crystal	space group	method	estimated E_gap [eV]
ThPd₂La₄Te₈	P2, #3	ML-HSE	1.13
BaLaSc3O7	R3m	ML-HSE	5.02
CoCa₃NaO₆	R-3c, #167	ML-HSE	1.76
SnGa₂NiO₆	R3, #146	ML-HSE	3.58
Ga₄RhCo₃	Pmmm, #47	ML-HSE	0.00
Ni₅Co₅Sr₂Ba₃As₁₀	Cmmm, #65	ML-HSE	0.00
Mn2O(PO4)	C2/c	ML-HSE	1.81
MgPd(NH₃)₄(C₂O₄)₂·4H₂O	I222, #23	ML-HSE	5.02
AlAsO3	Pnma	ML-HSE06+D3	4.47
Cu₅Ga₂Ta₂Mg₄Se₁₆	P-1, #2	ML-HSE	0.00
Ag₅Cl₄F	R3m, #160	ML-HSE	1.81
HgCd₁₄Zn₇Mg₈Ca₂Se₃₂	P-1, #2	ML-HSE	2.06
W₂Ca₂C₃N₈	R-3m, #166	ML-HSE	1.72
V₂NaLiO₄F₄	P2/c, #13	ML-HSE	4.04
Li2BaBr4	Pbam	ML-GW (G0W0 from r2SCAN)	7.06
MnMg₅Cl₁₂	C2/m, #12	ML-HSE	5.59
Hg2Si2Sb3P	C2	ML-HSE	0.30
Ag₂Zr₃K₄I₆Br₁₂	C2/m, #12	ML-HSE	2.79
CrP₂	P3₁12, #151	ML-HSE	0.16
Ag₃CsSe₂	C2/m, #12	ML-HSE	0.94
ZrRhCa₂O₆	P2₁/c, #14	ML-HSE	1.18
Al₄Ga₂As₂N₂H₁₆Te₇	C2/c, #15	ML-HSE	2.41
Hg₂Ga₃CdAl₃Se₁₂	C2/c, #15	ML-GW (G0W0 from r2SCAN)	2.45
C₁₄H₁₀O₄Ti	P-1, #2	ML-HSE	3.31